a-ZrO2/crystalline IrTl interface, with 7 O/nm² at the interface | ML-r²SCAN (remark: a learned potential made the glass) | unrelaxed Wad: 2.0 J/m2